Within ML-r2SCAN, Ni2SbS (space group Pmma) is found to have a predicted band gap of 0.00 eV.
Within ML-r2SCAN, the interchange of one Mg atom and one Zn atom in Sr3Mg2Zn9 (space group Immm) (charge: 0) is found to have an energy to exchange two nearby atoms of 0.02 eV.
Na3Al2Zn3N5 (space group P1) was studied in ML-r2SCAN+rVV10, where its mean electron effective mass equals 0.250 m_e.
Within ML-optB86b-vdW, GaIn2 (space group Cmcm) is found to have a predicted band gap of 0.00 eV.
The (01-12) surface of Ba2YbBiO6 (space group R-3) was studied in ML-r2SCAN, where its ionization energy equals 4.29 eV.
amorphous Ti76Al12P12 was studied in ML-r2SCAN (remark: a learned potential made the glass), where its formation energy equals -0.36 eV/atom.
Within ML-r2SCAN+rVV10 with HSE06 band edges, AuIn2 (111)/single-layer Bi2Se3 (remark: this method failed a lab check) is found to have an electron barrier of -0.85 eV.
Within ML-r2SCAN+rVV10, a (110)-oriented ZrAu4Ag surface (space group F-43m) is found to have a work function of 4.76 eV.
Within ML-r2SCAN+U, KCuO2 (space group I4_1/amd) is found to have a mean electron effective mass of 1.51 m_e.
Within ML-r2SCAN, NaBCl4 (space group P21/c) is found to have a hole mass of 7.0 m_e.
glassy Al2O3–La2O3–SiO2 (46.4 mol% Al2O3, 32.1 mol% La2O3, 21.4 mol% SiO2) was studied in ML-r2SCAN (remark: a learned potential made the glass), where its formation energy equals -3.35 eV/atom.
PbZr0.5Hf0.5O3/PbZrO3 on PrScO3(001) was studied in an ML model of a dielectric-dependent hybrid+SOC (remark: this method failed a lab check), where its hole barrier from the first layer into the second equals -0.01 eV.